Estimates from a network trained on simulations for materials that may not exist (not simulated directly):

Compound & Space group & System & Method & Remark & Result \\
\hline
Y$_2$CaTe$_3$ & No. 164 & (01$\bar{1}$3) surface & ML-r²SCAN+rVV10 & - & work function 2.97 eV \\
BaTe$_3$S$_6$ & No. 36 & - & ML-r²SCAN+rVV10 & - & bulk modulus 25.6 GPa \\
In$_2$LaTl$_2$Cl$_6$ & No. 12 & - & ML-r²SCAN+rVV10 & - & electron effective mass 1.21 m_e \\
Lu$_5$Gd$_3$O$_{12}$ & No. 14 & temperature: 300 & ML-r²SCAN & - & mean lattice thermal conductivity with one isotope of each element at 300 K by the Boltzmann equation in r2SCAN 4.5 W/(m K) \\
interface between YNi$_3$ and Ge(110) & - & - & ML-r²SCAN & - & interface energy -0.34 J/m² \\
amorphous Si78Mg15Sr7 oxynitride with 21% N & - & - & ML-r²SCAN & a learned potential made the glass & formation energy -2.50 eV/atom \\
GaInSe$_2$I$_2$ & No. 14 & - & ML-r²SCAN+rVV10 & - & hole mass 2.04 m_e \\
VMnNi$_6$ & No. 225 & (1 1 0) surface & ML-r²SCAN & - & work function 4.34 eV \\
IrRhSr & No. 74 & (3 0 1) surface & ML-r²SCAN & - & surface energy 1.40 J/m2 \\
SiO$_2$/crystalline Zr$_3$HfC$_4$ interface & - & - & ML-r²SCAN & a learned potential made the glass; this method failed a lab check & effective work function 4.26 eV \\
Ta2CrRh & P4/mmm & - & ML-r²SCAN & - & shear modulus 77 GPa \\
CsRbSe & R-3 & - & ML-r²SCAN+rVV10 & - & estimated band gap 2.31 eV \\
Tl$_2$SbP$_3$O$_{12}$ & No. 15 & - & ML-r²SCAN+U & - & electron effective mass 1.32 m_e \\
cubic ZrC(100) on a cubic ScPd$_3$(100) substrate & - & - & ML-r²SCAN+rVV10 & this method failed a lab check & work of separation 2.79 J/m² \\
Sr$_8$Si$_{11}$ & No. 44 & - & ML-r²SCAN & - & plasma frequency 1.90 eV \\
ordered Rb$_{0.5}$Cs$_{0.5}$I & No. 166 & - & ML-HSE06 & - & estimated band gap 4.92 eV \\